Learned estimates of DFT results for known or invented materials (not simulated directly):

formula  symmetry  case  theory  remark  result
RaAl2O4  Fd-3m  neutral O vacancy, O-rich  ML-r2SCAN meta-GGA  -  defect formation enthalpy ΔHf 6.23 eV
Mg2Sn(110) (Fm-3m)/AlGaAs2(112) (P-4m2) [zincblende (110)] heterostructure  -  -  ML-r2SCAN+rVV10 with HSE06 band edges  -  VBO (film relative to the substrate) 0.95 eV
triclinic ordered RbLi2VTe1.5Se1.5S  P-1  -  ML-DD-r2SCANH with spin-orbit coupling  -  predicted band-gap energy 1.98 eV
ZnxCd1−xSe (x = 0.3125)–In0.1875Ga0.8125As0.625P0.375 heterointerface, coherently strained to (001)-oriented InP  -  -  ML-HSE06+SOC  this method failed a lab check  CBO (second layer relative to the first layer) 0.17 eV
a-Mg–Zr–O (54 at.% Mg, 34 at.% Zr and 12 at.% O, mass density 2.589 g cm⁻³)  -  -  ML-r2SCAN+rVV10  a learned potential made the glass  Young's modulus 81 GPa
monoclinic Sc2Pd2Zn3  C2/m  -  ML-r2SCAN meta-GGA  -  plasma energy ħω_p 4.24 eV
orthorhombic Fr6Rb9Ce10Cd3Ge2S30  Pmm2  -  ML-r2SCAN+rVV10  -  shear modulus 17.4 GPa
cubic indium phosphide (InP)  F-43m  In-site Mg  an ML model of the study of a defect (r2SCAN+rVV10, against HSE06's band edges)  further charges may be stable  E_form (mid-gap Fermi level, growth conditions favoring the defect) 0.47 eV
a-Bi–Se (26 at.% Bi and 74 at.% Se)  -  -  ML-r2SCAN meta-GGA  a learned potential made the glass  ε(0) 21.2
cubic dysprosium oxide (Dy2O3)  Ia-3  -  ML-HSE06 hybrid DFT  -  ε∞ 3.57
orthorhombic Ca3Pd2Cu  Pnma  -  ML-r2SCAN meta-GGA  -  shear modulus 21.0 GPa
Y2AgGe  Amm2  (010) surface  ML-r2SCAN meta-GGA  -  vacuum work function 3.10 eV
GdCu3Fe4O12  Im-3  -  ML-r2SCAN+U and HSE06  -  static dielectric constant 25.8
monoclinic KBSO2  P21/c  -  ML-r2SCAN+rVV10  -  shear modulus 11.3 GPa
NaGdZr2O6  R-3  -  ML-PBE0  -  ε∞ 3.48
Pd5Se8  P-1  -  ML-r2SCAN meta-GGA  -  bulk modulus B 34.9 GPa
KF(100) (Fm-3m)/YVO4(100) (I41/amd) heterostructure  -  -  ML-r2SCAN+rVV10 with HSE06 band edges  -  VBO (film relative to the substrate) -1.22 eV
monoclinic Cs2In2UTe6  C2/m  -  ML-r2SCAN+rVV10  -  hole effective mass 2.61 mₑ
Ba2AgO4  I4/mmm  neutral O vacancy, O-rich  ML-r2SCAN meta-GGA  -  defect formation enthalpy ΔHf 0.25 eV
monoclinic NiGd2F8  C2/m  -  ML-r2SCAN meta-GGA  -  electron band mass 33 mₑ
tetragonal Sc2VN  P4/mmm  N vacancy migration, path: the easiest  ML-r2SCAN on a learned potential's paths  -  barrier height for migration 2.82 eV
monoclinic Np3PaN4O4  C2/m  N-site C, in the growth that favours it most  ML-r2SCAN with HSE06 band edges  further charges may be stable  formation energy with the Fermi level at midgap 1.86 eV
ZrCu5 on 3C-SiC(110)  -  -  ML-r2SCAN with HSE06 band edges  this method failed a lab check  Schottky barrier height for electrons 0.56 eV
orthorhombic Cs4SrCdTe4 (001)  I222  -  ML-r2SCAN+rVV10  -  VBM depth below vacuum 3.42 eV
Pb(111) on an In2O3(11−20) (corundum structure) substrate  -  -  ML-r2SCAN+rVV10  this method failed a lab check  work of separation 0.82 J/m^2
trigonal CdWAsPSe2  P3m1  -  ML-r2SCAN+rVV10  -  shear modulus 29.9 GPa
amorphous Si64Ge31La5 oxide  -  -  ML-r2SCAN+rVV10  a learned potential made the glass  mass density 2.90 g/cm3
monoclinic La2AgAlTe5  Cc  -  ML-r2SCAN+rVV10  -  predicted band-gap energy 1.14 eV
Lu2Zr2O7  Pnma  (100) surface  ML-r2SCAN meta-GGA  -  VBM depth below vacuum 6.12 eV
monolayer SnSe on ZrSiSe  -  -  ML-r2SCAN+rVV10  -  unrelaxed work of separation W_sep 0.38 J/m^2
Be3Pt2P3  R3m  (0001) surface  ML-r2SCAN meta-GGA  -  surface energy 0.78 J/m^2
AlAs–InxGa1−xP (x = 0.375) heterointerface, coherently strained to (001)-oriented InP  -  -  ML-HSE06+SOC  this method failed a lab check  CBO (second layer relative to the first layer) -0.10 eV